Estimates for ideal, clean interfaces

{"compound": "Pm3̄m Ba₃SnO(100) on an I4̄ Cu₂ZnGeTe₄(001) substrate", "method": "ML-predicted r2SCAN+rVV10", "remark": "this method failed a lab check: work of separation", "work of separation (WoS) [J/m^2]": 1.93}
{"compound": "Pm3̄m LaPd₃(111) on a Fm3̄m rubidium hexachloroplatinate (100) substrate", "method": "ML-predicted r2SCAN+rVV10", "remark": "this method failed a lab check: work of separation", "work of separation (WoS) [J/m^2]": 0.61}
{"compound": "P4₂/m palladium sulfide (001) on a P4/nmm lanthanum fluorosulfide (001) substrate", "method": "ML-predicted r2SCAN+rVV10", "work of separation (WoS) [J/m^2]": 0.75}
{"compound": "lead(001) on Al-terminated aluminum diboride (0001)", "method": "ML-predicted r2SCAN+rVV10", "remark": "this method has passed no lab check, and failed one on pairs that react", "interfacial cleavage energy [J/m^2]": 1.02}
{"compound": "F4̄3m cadmium sulfide (100) on a R3̄m LiRhO₂(101̄4) substrate", "method": "ML-predicted r2SCAN+rVV10", "work of separation (WoS) [J/m^2]": 1.15}
{"compound": "I4/mcm Hf₂Ge(112) on a Fm3̄m gold(100) substrate", "method": "ML-predicted r2SCAN+rVV10", "work of separation (WoS) [J/m^2]": 3.8}
{"compound": "Cr(110) on LaGaO3(100) (orthorhombic perovskite structure)", "method": "ML-predicted r2SCAN+rVV10", "remark": "this method failed a lab check: a work of adhesion's change between two substrates", "interfacial cleavage energy [J/m^2]": 2.47}
{"compound": "scandium(0001) on B-terminated rhenium diboride (0001)", "method": "ML-predicted r2SCAN+rVV10", "remark": "this method has passed no lab check, and failed one on pairs that react", "interfacial cleavage energy [J/m^2]": 5.13}
{"compound": "Pnma SrNbO₃(010) on a Pm3̄m potassium magnesium fluoride (100) substrate", "method": "ML-predicted r2SCAN+rVV10", "remark": "this method failed a lab check: work of separation", "work of separation (WoS) [J/m^2]": 2.05}
{"compound": "P4₂/nmc zirconia(001) on a R3̄m GST124(0001) substrate", "method": "ML-predicted r2SCAN+rVV10", "work of separation (WoS) [J/m^2]": 0.33}
{"compound": "P-6m2 MoC(10-10) on Fddd Ag2SO4(011)", "method": "ML-predicted r2SCAN+rVV10", "remark": "this method failed a lab check: work of separation", "work of separation (WoS) [J/m^2]": 1.44}
{"compound": "P6322 Ni3N(0001) on R-3 CrGeTe3(0001)", "method": "ML-predicted r2SCAN+rVV10", "remark": "this method failed a lab check: work of separation", "work of separation (WoS) [J/m^2]": 1.67}
{"compound": "P4/mmm BaNb4O6(001) on P-3m1 CaZn2As2(0001)", "method": "ML-predicted r2SCAN+rVV10", "remark": "this method failed a lab check: work of separation", "work of separation (WoS) [J/m^2]": 0.79}
{"compound": "R-3m As(0001) on P63/mmc CuScO2(10-10)", "method": "ML-predicted r2SCAN+rVV10", "remark": "this method failed a lab check: work of separation", "work of separation (WoS) [J/m^2]": 0.44}
{"compound": "I4₁md niobium arsenide (101) on an I4₁/amd zirconium silicate (100) substrate", "method": "ML-predicted r2SCAN+rVV10", "remark": "this method failed a lab check: work of separation", "work of separation (WoS) [J/m^2]": 1.37}
{"compound": "gallium(010) on rock salt-type tantalum nitride (001)", "method": "ML-predicted r2SCAN+rVV10", "remark": "this method has passed no lab check, and failed one on pairs that react", "interfacial cleavage energy [J/m^2]": 1.83}
{"compound": "P2₁/m tantalum triselenide (101̄) on a Pm3̄m ZrRu(100) substrate", "method": "ML-predicted r2SCAN+rVV10", "work of separation (WoS) [J/m^2]": 2.67}
{"compound": "Pnnm nickel diantimonide (010) on an I4̄2m copper cadmium tin sulfide (001) substrate", "method": "ML-predicted r2SCAN+rVV10", "remark": "this method failed a lab check: work of separation", "work of separation (WoS) [J/m^2]": 0.58}
{"compound": "P6₃/mmc chromium aluminum carbide (0001) on a P4/mbm Hf₃Si₂(100) substrate", "method": "ML-predicted r2SCAN+rVV10", "work of separation (WoS) [J/m^2]": 4.27}
{"compound": "Ti(0001) on Si-ended RuSi(111) (caesium chloride structure)", "method": "ML-predicted r2SCAN+rVV10", "remark": "this method has passed no lab check, and failed one on pairs that react", "interfacial cleavage energy [J/m^2]": 4.32}
{"compound": "Ccce AuSn₄(001) on a R3̄c indium fluoride (011̄2) substrate", "method": "ML-predicted r2SCAN+rVV10", "remark": "this method failed a lab check: work of separation", "work of separation (WoS) [J/m^2]": 0.65}
{"compound": "Pm3̄m YAg(100) on a P2/c indium niobate (110) substrate", "method": "ML-predicted r2SCAN+rVV10", "remark": "this method failed a lab check: work of separation", "work of separation (WoS) [J/m^2]": 3.29}
{"compound": "I4/mmm La₂BiO₂(103) on a Pm3̄m ZrRh₃(110) substrate", "method": "ML-predicted r2SCAN+rVV10", "work of separation (WoS) [J/m^2]": 2.17}
{"compound": "Fm3̄m hafnium carbide (100) on a P6₃/mmc tantalum disulfide (0001) substrate", "method": "ML-predicted r2SCAN+rVV10", "work of separation (WoS) [J/m^2]": 1.02}
{"compound": "P21 Te2O5(001) on Fm-3m Rb2S(111)", "method": "ML-predicted r2SCAN+rVV10", "work of separation (WoS) [J/m^2]": 0.69}
{"compound": "Cmcm zirconium pentatelluride (010) on a R3̄m KSmS₂(0001) substrate", "method": "ML-predicted r2SCAN+rVV10", "remark": "this method failed a lab check: work of separation", "work of separation (WoS) [J/m^2]": 0.27}
{"compound": "Fm3̄m cobalt(100) on an I4/mmm Gd₂BiO₂(001) substrate", "method": "ML-predicted r2SCAN+rVV10", "work of separation (WoS) [J/m^2]": 2.82}
{"compound": "Tl(0001) on TiO2(001) (anatase structure)", "method": "ML-predicted r2SCAN+rVV10", "remark": "this method failed a lab check: a work of adhesion's change between two substrates", "interfacial cleavage energy [J/m^2]": 0.53}
{"compound": "Cmc2₁ ZrGeTe₄(010) on an I4̄2d zinc silicon arsenide (110) substrate", "method": "ML-predicted r2SCAN+rVV10", "work of separation (WoS) [J/m^2]": 0.34}
{"compound": "Pm3̄m TbZn(100) on a R3̄c Zr₃O(101̄1) substrate", "method": "ML-predicted r2SCAN+rVV10", "work of separation (WoS) [J/m^2]": 3.05}
{"compound": "P4/mmm CuAu(101) on a R3̄m PdCoO₂(011̄2) substrate", "method": "ML-predicted r2SCAN+rVV10", "work of separation (WoS) [J/m^2]": 1.84}
{"compound": "Fm3̄m platinum(100) on a P4/mmm BaNb₄O₆(100) substrate", "method": "ML-predicted r2SCAN+rVV10", "work of separation (WoS) [J/m^2]": 4.19}